Values estimated by a neural network for possibly hypothetical materials:

SnGa₂SiN₄ [No. 121] by ML-DFT (r2SCAN) → below-gap reflectance 0.19
Cs4PdSi2S8 [P21/m] by ML-hybrid DFT (HSE06) → below-gap reflectance 0.11
Li2MnTiO4 [Pc] by ML-r2SCAN+U and HSE06 → below-gap reflectance 0.09
Hf₂TiTe₆ [No. 12] by ML-r2SCAN and r2SCAN+rVV10 → below-gap reflectance 0.37